Surrogate-model predictions (not first-principles results)

crystal & space group & system & method & remark & result \\
\hline
thulium zinc silicide TmZnSi & No. 194 & - & ML-r²SCAN & - & G 71 GPa \\
zinc beryllium telluride ZnBe$_{3}$Te$_{4}$ & No. 121 & (112) facet & ML-r²SCAN & - & ionization potential (IP) 5.57 eV \\
Na2CaSi & F-43m & - & ML-r²SCAN & - & predicted electronic band gap 0.84 eV \\
magnesium lutetium silver telluride MgLuAgTe$_{3}$ & No. 11 & - & ML-r²SCAN & - & conduction-band effective mass 0.42 m_e \\
interface of ZnO with InGaN (25% In) (substrate: GaN(10−10)) & - & - & ML-HSE06 + SOC & this method failed a lab check & ΔE$_{c}$ (In$_{0.25}$Ga$_{0.75}$N relative to ZnO) -0.26 eV \\
magnesium rhodium germanide Mg$_{8}$RhGe$_{2}$ & No. 12 & paired Ge-on-Mg and Mg-on-Ge antisites, charge: 0 & ML-r²SCAN & - & swap energy ΔE$_{swap}$ for two nearby atoms 1.41 eV \\
Li2Ni6O7 & R-3m & (0001) surface, from the bulk band edges & ML-r2SCAN+U & - & ionization potential (IP) 3.34 eV \\
cubic CoSi (100) with a bcc Li (110) overlayer & - & - & ML-r2SCAN+rVV10 & this method failed a lab check & work of separation per unit area 2.19 J/m² \\
Ni4Pd13Sn3 & Fddd & (010) surface & ML-RPBE & - & RPBE ΔE$_{ads}$(*H) -0.33 eV \\
scandium iron titanium silicide Sc$_{2}$FeTi$_{5}$Si$_{2}$ & No. 127 & (201) facet & ML-r²SCAN & - & E$_{vac}$ − E$_{F}$ 3.73 eV \\
YBO$_{2}$Se & No. 36 & nitrogen at the oxygen position ($\mathrm{N_{O}}$) & ML-r2SCAN with HSE06 band edges & further charges may be stable & E(0/1-) - E$_{VBM}$ 0.34 eV \\
Na2Mn6FeCu3O12 & Pmn21 & - & ML-r2SCAN+U and HSE06 & - & ε$_{∞}$ 4.73 \\
Cu (100)/monolayer Bi$_{2}$Se$_{3}$ junction & - & - & ML-r2SCAN+rVV10 & - & unrelaxed work of separation W$_{sep}$ 1.52 J/m² \\
Ru (0001) coating on CaMoO$_{4}$ (001) & - & - & ML-r2SCAN+rVV10 & this method failed a lab check & interface separation energy 1.10 J/m² \\
intermetallic SrMgSnBi & No. 139 & - & ML-r2SCAN+rVV10 & - & G 22.8 GPa \\
amorphous Nb54Ge46 oxide & - & - & ML-r2SCAN+rVV10 & a learned potential made the glass & elastic modulus 55 GPa \\